Compound & Theory & Remark & n-type SBH [eV] \\
\hline
C49-TiSi2 on AlN(0001) & ML-r2SCAN with HSE06 band edges & this method failed a lab check & 2.62 \\